Machine-learning estimates for known or invented materials

Li₃S₃Sb [I4̄3m] by ML-r2SCAN → largest piezoelectric energy harvesting (PEH) figure of merit 0.10 GPa
CuP₃Si₉ [Cc] by ML-r2SCAN and HSE06 → largest piezoelectric energy harvesting (PEH) figure of merit 0.20 GPa
Al₂SSe₂ [Cc] by ML-r2SCAN → largest piezoelectric energy harvesting (PEH) figure of merit 0.63 GPa
P₂S₇Si [Fdd2] by ML-r2SCAN+U and HSE06 → largest piezoelectric energy harvesting (PEH) figure of merit 0.26 GPa
Al₂Ga₃La₃MnO₇Se₆ [P1] by ML-r2SCAN and HSE06 → largest piezoelectric energy harvesting (PEH) figure of merit 1.23 GPa
C₂LaNaO₆ [Pmc2₁] by ML-r2SCAN → largest piezoelectric energy harvesting (PEH) figure of merit 0.58 GPa
Fe₂Te₄Zn [I4̄] by ML-r2SCAN+rVV10 and r2SCAN → largest piezoelectric energy harvesting (PEH) figure of merit 0.08 GPa
Ba₂P₂Zn [Cmc2₁] by ML-r2SCAN → largest piezoelectric energy harvesting (PEH) figure of merit 6.24 GPa
GaAl4As5 [R3m] by ML-r2SCAN+rVV10 and r2SCAN → largest piezoelectric energy harvesting (PEH) figure of merit 0.09 GPa
FeO₃Te [R3m] by ML-r2SCAN → largest piezoelectric energy harvesting (PEH) figure of merit 20.96 GPa
Ag2CdSiTeS3 [Cm] by ML-r2SCAN+rVV10 and r2SCAN → largest piezoelectric energy harvesting (PEH) figure of merit 1.57 GPa
Bi₂Se₆Zn₃ [R3] by ML-r2SCAN → largest piezoelectric energy harvesting (PEH) figure of merit 0.47 GPa
C₃Cs₂O₉Ra₂ [I2₁3] by ML-r2SCAN → largest piezoelectric energy harvesting (PEH) figure of merit 0.00 GPa
Be₃MnO₄ [I4̄2m] by ML-r2SCAN → largest piezoelectric energy harvesting (PEH) figure of merit 2.88 GPa
O₃SbSc [Pnc2] by ML-r2SCAN → largest piezoelectric energy harvesting (PEH) figure of merit 11.43 GPa
Be2SnGeP4 [I-4] by ML-r2SCAN → largest piezoelectric energy harvesting (PEH) figure of merit 0.10 GPa